Predictions of a model fitted to DFT for known or invented materials

[ML-DFT (r2SCAN)] LaPdAl4 (Pmma, No. 51): Debye temperature = 380 K
[ML-DFT (r2SCAN)] ordered Ba0.2Sr0.8In (P4/mmm, No. 123): Debye temperature = 190 K